Output of a DFT surrogate for known or invented materials.

We ran ML-r2SCAN+rVV10 on rhombohedral TlKB2Br8 (R-3) and found that its effective mass of holes is 4.4 m₀.